Surrogate-model predictions

With ML-HSE06, we obtain for the nearest-neighbour configuration of Sr at a site normally held by Hf and Si on the O sublattice in monoclinic HfO2 (remark: shallow levels aren't counted) a thermodynamic -3/-4 level above the valence band of 4.3 eV.
With ML-predicted HSE06, we obtain for N at an O site beside Cd in place of one Sn atom in tetragonal rutile SnO2 (remark: shallow levels aren't counted) a +2/+1 ionization level above the VBM of 1.27 eV.
Calculations on a complex of F on the N site and substitutional F on the N sublattice in bulk hexagonal BN with ML-predicted HSE06 (remark: shallow levels aren't counted) yield a +4/+2 charge-state transition energy above the VBM of 0.87 eV.
Calculations on N replacing an O atom beside Be at a Mg site in MgO (space group Fm-3m) with ML-predicted HSE06 yield a binding energy (positive if they attract) (Be_Mg(0) + N_O(+1) → Be_Mg–N_O(+1)) of 0.92 eV.
With surrogate HSE06, we obtain for the N_O substitutional defect in the first coordination shell of the C-on-O substitution in litharge-type SnO (remark: shallow levels aren't counted) a +4/+3 thermodynamic level (from VBM) of 0.03 eV.
With ML-estimated HSE06, we obtain for Lu substituting for Zr paired with P on the Zr site in monoclinic ZrO2 a Fermi-level-dependent binding energy at the conduction band's bottom of -0.29 eV.
Calculations on Hf on In's site next to S on O's site in bixbyite In2O3 (space group Ia-3) with ML-predicted HSE06 (remark: shallow levels aren't counted) yield a +7/+5 transition level relative to the CBM (downward) of 2.08 eV.
Calculations on Al on Si's site next to interstitial Li in 3C-SiC with ML-estimated HSE06 yield a charge-neutral pair binding energy of 2.64 eV.
With ML-HSE06, we obtain for Y on the Si sublattice next to interstitial F in α-quartz SiO2 (space group P3221) a binding energy (positive if they attract) (between neutral defects) of 1.78 eV.
Calculations on a complex of Ga replacing a N atom and a Be atom at an interstitial site in wurtzite GaN with ML-estimated HSE06 yield a binding energy at E_F = the valence band's top of -2.33 eV.
With ML-predicted r2SCAN, we obtain for interstitial Sn diffusion in LaAlO3 (space group R-3c) (rhombohedral, charge +2) a diffusion barrier of 1.54 eV.
Calculations on the interstitial P atom, q = -1 in ZnO (wurtzite) with surrogate r2SCAN yield a migration barrier of 1.14 eV.
Calculations on the first-neighbour pair formed by Cu at a site normally held by Al and the Cu_i defect in α-Al2O3 with estimated HSE06 yield a binding energy (positive if they attract) (Cu_Al(-1) + Cu_i(+2) → Cu_Al–Cu_i(+1)) of 1.66 eV.
With surrogate HSE06, we obtain for the Te interstitial, q = +1 in WS2 (bulk 2H) a migration energy of 0.95 eV.
With estimated HSE06, we obtain for Ag on Mo's site next to F on S's site in 2H-MoS2 (space group P63/mmc) (remark: shallow levels aren't counted) a E(0/-1) − E_VBM of 0.44 eV.
Calculations on interstitial N next to interstitial O in diamond with ML-HSE06 yield a binding energy (attraction positive) for N_i(-1) + O_i(0) → N_i–O_i(-1) of 2.77 eV.
With estimated r2SCAN, we obtain for diffusing Mo interstitials in the +3 charge state in Ga2O3 (β-phase) a migration barrier of 1.28 eV.
With ML-predicted HSE06, we obtain for F in place of one P atom paired with substitutional Y on the In sublattice in zinc-blende InP (space group F-43m) a binding energy (positive if they attract) (between neutral defects) of 0.78 eV.
With surrogate HSE06, we obtain for a Fe_i interstitial next to an extra, interstitial potassium atom in zinc-blende GaP (space group F-43m) a neutral-state association energy of 0.17 eV.
Calculations on a single Sc atom replacing Si immediately neighbouring an extra O atom between lattice sites in beta-Si3N4 (space group P63/m) with surrogate HSE06 (remark: shallow levels aren't counted) yield a ε(-1/-3) referenced to the valence band edge of 3.08 eV.
With ML-HSE06, we obtain for interstitial Li next to interstitial Na in quartz-type GeO2 (remark: shallow levels aren't counted) a location of ε(+2/0) above the valence band edge of 3.89 eV.
Calculations on interstitial Hf diffusion in InGaAs2 (space group P-4m2) (ordered zinc-blende, charge +4) with surrogate r2SCAN yield a migration barrier of 1.72 eV.
Calculations on Hf substituting for Ga adjacent to the N-on-As substitution in cubic GaAs with estimated HSE06 (remark: shallow levels aren't counted) yield an energy of the 0/-1 transition above the valence band top of 1.22 eV.
With ML-HSE06, we obtain for Ag substituting for Si with a single As atom replacing Si as its nearest neighbour in c-Si a fixed-charge binding energy for Ag_Si(0) + As_Si(+1) → Ag_Si–As_Si(+1) of 0.59 eV.
Calculations on Sb substituting for B paired with a Mn atom at an interstitial site in zinc-blende BAs with ML-predicted HSE06 yield a binding energy for Sb_B(+2) + Mn_i(+1) → Sb_B–Mn_i(+3) of -0.88 eV.
With estimated HSE06, we obtain for a Li_i interstitial beside a Li_i interstitial in diamond-cubic Ge (space group Fd-3m) a binding energy of the +2 complex of -0.24 eV.
With ML-estimated HSE06, we obtain for Li on In's site next to Sc on Ga's site in InGaZnO4 (space group P2/m) (an ordered alloy) (remark: shallow levels aren't counted) an energy of the +1/0 transition above the valence band top of 0.31 eV.
Calculations on Ta_Au bound to a nearest-neighbour Au vacancy in fcc Au with estimated r2SCAN yield an energy barrier for diffusion (excluding formation) of 1.09 eV.
Calculations on the B_Hf-N_O complex in HfZrO4 (space group Pc) (an ordered alloy) with estimated HSE06 yield an energy gain upon B_Hf(0) + N_O(+3) → B_Hf–N_O(+3) of 3.8 eV.
Calculations on Mo interstitial in charge state 0 in BeO (space group P63mc) (wurtzite) with estimated HSE06 yield a diffusion barrier of 1.52 eV.